Predictions of a model fitted to DFT for materials that may not exist (not simulated directly).

At the ML-r2SCAN meta-GGA level, MgAl2NiF10 [Immm] shows an optical dielectric constant of 2.00.
According to ML-r2SCAN+rVV10, amorphous zinc silicon oxide (Si/(Zn+Si) = 0.35) (remark: a learned potential made the glass) has a density (d) of 4.17 g/cc.
At the ML-r2SCAN with hybrid band edges level, amorphous La0.6Ga0.4O1.5 on GaN (remark: a learned potential made the glass; this method failed a lab check) shows a conduction band lineup (La0.6Ga0.4O1.5 measured from GaN) of 1.44 eV.
According to ML-r2SCAN meta-GGA, Zn10Ag7As3P3Ir7 [Cmm2] has a B_0 of 140 GPa.
According to ML-r2SCAN+rVV10, vanadium sulfide (VS4) [C2/c] has an effective mass of electrons of 1.34 m_0.
At the ML-r2SCAN meta-GGA level, SiO2/HfO2 (amorphous, oxide dipole layer with Ag/Ba = 75/25) (remark: a learned potential made the glass; this method failed a lab check; the HfO2 is largely crystalline) shows a threshold-voltage change (ΔV_TH) of -1.099 V.
According to ML-r2SCAN meta-GGA, amorphous Co–Mo–Sc alloy (69 at.% Co, 19 at.% Mo and 12 at.% Sc) (remark: a learned potential made the glass) has a formation energy per atom of 0.12 eV atom⁻¹.
According to ML-r2SCAN+U, LuAl3O6 [P21/c] (at 300 K) has a lattice thermal conductivity κ_l in the absence of isotopic disorder of 5.2 W m⁻¹ K⁻¹.
According to ML-HSE06 with spin–orbit coupling, GaAs0.9375P0.0625/Cd0.9375Mg0.0625Se on Ge(110) (remark: this method failed a lab check) has a conduction band lineup (Cd0.9375Mg0.0625Se measured from GaAs0.9375P0.0625) of -0.51 eV.
According to ML-r2SCAN meta-GGA, the La-Pt compound La4Pt3 [I-43d] (remark: without LO-TO splitting) has a highest-frequency Γ mode without LO–TO splitting of 129 cm⁻¹.
At the ML-r2SCAN meta-GGA level, amorphous Sb15As13Ge72 (remark: a learned potential made the glass) shows a zero-frequency dielectric constant of 26.2.
At the ML-r2SCAN with HSE06 band edges level, Au2Bi deposited on GaN(000-1) (remark: this method failed a lab check) shows an electron Schottky barrier of 1.72 eV.
At the ML-r2SCAN+rVV10 level, the dilute limit of Pt doping in Sb [R-3m] shows a solution energy relative to the elemental solute of 0.11 eV.
According to ML-r2SCAN meta-GGA, K3BSc2S6 [C2/m] has an enthalpy of formation of -1.61 eV atom⁻¹.
At the ML-r2SCAN meta-GGA level, a neutral Gd vacancy in Gd(OLi)Se [P21/m] (Gd-rich) shows a defect formation energy of 10.39 eV.
At the ML-r2SCAN meta-GGA level, the (120) surface plane of Bi-Ir-Al compound Bi2IrAl3 [Ama2] shows a γ_surf of 0.63 J/m^2.
At the ML-HSE06 hybrid DFT level, the (100) surface plane of Ag3SbO2S2 [C2] (from the bulk band edges) shows a valence band maximum below the vacuum level of 6.26 eV.
According to ML-r2SCAN+rVV10, C19H17F2PPd [P-1] has an effective mass of electrons of 7.3 m_0.
At the ML-r2SCAN+rVV10 with HSE06 band edges level, the cubic ZnS(110)/perovskite CaSnO3(001) interface shows a valence band lineup (ZnS measured from CaSnO3) of 1.91 eV.
According to ML-HSE06 hybrid DFT, the (101) surface plane of VO2F [P212121] (from the bulk band edges) has a valence band maximum below the vacuum level of 10.01 eV.
At the ML-r2SCAN meta-GGA level, PtSn deposited on H-terminated diamond(110) shows a specific interface energy γ_i of 0.12 J/m^2.
At the ML-r2SCAN meta-GGA level, a BeCu electrode on a-HfO2 (remark: a learned potential made the glass; this method failed a lab check) shows a metal gate effective work function of 3.67 eV.
At the ML-r2SCAN+rVV10 with HSE06 band edges level, the La2BiO2(101)/LaCuOSe(102) contact, lattice match 3 (remark: this method failed a lab check) shows an electron Schottky barrier of 1.33 eV.
At the ML-r2SCAN+rVV10 with HSE06 band edges level, the ScPt3(100)/BeAl2O4(100) contact (remark: this method failed a lab check) shows an electron Schottky barrier of 4.83 eV.